These notes report only estimates from a machine-learned model of what the named methods would give, not calculations or measurements. Some random noise has been added.

Entry for the first-neighbour pair formed by B on the Ge sublattice and W on the Ge sublattice in SiGe (F-43m): estimated HSE06 binding energy (separated minus paired, all defects neutral) = -0.1 eV.
The value we adopt for the estimated HSE06 binding energy (cost of moving the two defects far apart, all species neutral) of the 1NN complex of Sb substituting for Si with the Ag_i defect in Si (Fd-3m) is about 0.40 eV.
For a complex of one vacancy and two Si on adjoining lattice sites in Ge after capturing one B atom in an interstitial position (remark: all defects neutral), we find the estimated HSE06 binding energy of the added interstitial to be about 6.19 eV.
What does estimated HSE06 give for the binding energy (neutral pair relative to its separate neutral parts, positive if bound) of the nearest-neighbour pair of Zr on the Si sublattice and an interstitial Ni atom in Si (Fd-3m)? 1.61 eV.
Note that the estimated HSE06 defect binding energy (pair and separate parts all uncharged, positive means bound) for the As-on-Ge substitution paired with interstitial Zr at nearest-neighbour distance in germanium is 0.4 eV.
